Estimated by a model fitted to DFT

ML-predicted r2SCAN+rVV10 gives F-43m GaP(100) on I41/a SrZnF4(001) an interfacial work of separation of 1.06 J/m².
ML-predicted r2SCAN+rVV10 predicts that rhombohedral YI3 (0001) covered by cubic ScSe (100) (remark: this method failed a lab check: work of separation) has an interfacial work of separation of 0.3 J/m².
ML-predicted r2SCAN+rVV10 gives orthorhombic TiSi (001) covered by hexagonal Ti (10-10) an interfacial work of separation of 4.01 J/m².
ML-predicted r2SCAN+rVV10 predicts that hexagonal LiPd (10-11) covered by fcc Ac (100) has an interfacial work of separation of 1.9 J/m².
ML-predicted r2SCAN+rVV10 gives cubic TaIr3 (100) covered by TaN (11-20) [P-62m] an interfacial work of separation of 3.89 J/m².
ML-predicted r2SCAN+rVV10 gives Pnma Cr3C2(001) on I4/mmm In(101) an interfacial work of separation of 2.61 J/m².
ML-predicted r2SCAN+rVV10 gives orthorhombic BaZnF4 (010) covered by spinel ZnCr2O4 (110) an interfacial work of separation of 0.91 J/m².
ML-predicted r2SCAN+rVV10 predicts that Pnma Ir3Si4(100) on Pm-3m TmAu(100) has an interfacial work of separation of 3.66 J/m².
ML-predicted r2SCAN+rVV10 gives cubic YPd3 (100) covered by tetragonal TiAl (001) an interfacial work of separation of 5.39 J/m².
ML-predicted r2SCAN+rVV10 predicts that I41md NbP(001) on I4/mcm Hf2Si(101) has an interfacial work of separation of 4.32 J/m².
ML-predicted r2SCAN+rVV10 gives cubic TiNiSn (110) covered by hexagonal SrP (10-10) an interfacial work of separation of 2.14 J/m².
ML-predicted r2SCAN+rVV10 gives F-43m InP(110) on I-42d ZnSiAs2(101) an interfacial work of separation of 0.93 J/m².
ML-predicted r2SCAN+rVV10 gives tetragonal W2B (001) covered by orthorhombic ZrPtGe (100) an interfacial work of separation of 4.32 J/m².
ML-predicted r2SCAN+rVV10 gives cubic CsH (110) covered by fcc Au (100) (remark: this method failed a lab check: work of separation) an interfacial work of separation of 1.1 J/m².
ML-predicted r2SCAN+rVV10 predicts that hexagonal AgCoO2 (0001) covered by face-centered cubic Ag (111) (remark: this method failed a lab check: work of separation) has an interfacial work of separation of 2.12 J/m².
ML-predicted r2SCAN+rVV10 gives face-centered cubic Ag (110) covered by orthorhombic Cu3Ge (001) an interfacial work of separation of 2.31 J/m².
ML-predicted r2SCAN+rVV10 predicts that C2/m CoGe(100) on R3m KBrO3(11-20) (remark: this method failed a lab check: work of separation) has an interfacial work of separation of 1.36 J/m².
ML-predicted r2SCAN+rVV10 predicts that Fm-3m CoSi2(110) on Fm-3m NaCl(110) (remark: this method failed a lab check: work of separation) has an interfacial work of separation of 0.59 J/m².
ML-predicted r2SCAN+rVV10 predicts that trigonal Sb2Te (0001) covered by hexagonal ScB2 (0001) has an interfacial work of separation of 1.96 J/m².
ML-predicted r2SCAN+rVV10 predicts that orthorhombic IrSi (010) covered by cubic Fe (110) has an interfacial work of separation of 4.19 J/m².
ML-predicted r2SCAN+rVV10 predicts that tetragonal Zr3GeO8 (001) covered by monoclinic ScTaO4 (010) has an interfacial work of separation of 2.65 J/m².
ML-predicted r2SCAN+rVV10 predicts that orthorhombic TiSi (110) covered by MAX-phase V2GaC (10-10) has an interfacial work of separation of 2.09 J/m².
ML-predicted r2SCAN+rVV10 predicts that hexagonal Cd (10-10) covered by trigonal Ti2O (01-11) has an interfacial work of separation of 2.19 J/m².
ML-predicted r2SCAN+rVV10 predicts that Fm-3m Ag(111) on C2/c ZrMo2O8(20-1) (remark: this method failed a lab check: work of separation) has an interfacial work of separation of 0.65 J/m².
ML-predicted r2SCAN+rVV10 gives Im-3m Cr(110) on Pbam Ca2SnO4(010) (remark: this method failed a lab check: work of separation) an interfacial work of separation of 3.54 J/m².
ML-predicted r2SCAN+rVV10 predicts that pyrochlore Ca2Ta2O7 (110) covered by cubic BaZrO3 (110) has an interfacial work of separation of 1.41 J/m².
ML-predicted r2SCAN+rVV10 gives tetragonal TiAl3 (112) covered by L12 HfIr3 (100) an interfacial work of separation of 5.35 J/m².
ML-predicted r2SCAN+rVV10 gives cubic TaC (100) covered by pyrite-type PdSb2 (100) an interfacial work of separation of 1.23 J/m².
ML-predicted r2SCAN+rVV10 predicts that tetragonal Ca4Sb2O (001) covered by CsCl-type NdHg (100) (remark: this method failed a lab check: work of separation) has an interfacial work of separation of 1.12 J/m².
ML-predicted r2SCAN+rVV10 gives Pm-3n V3Sn(110) on Pnnm PtGe2(110) an interfacial work of separation of 4.45 J/m².
ML-predicted r2SCAN+rVV10 predicts that trigonal La2O3 (0001) covered by orthorhombic Al4CO4 (110) has an interfacial work of separation of 1.54 J/m².
ML-predicted r2SCAN+rVV10 gives orthorhombic AuSn4 (001) covered by delafossite PtCoO2 (11-20) an interfacial work of separation of 1.77 J/m².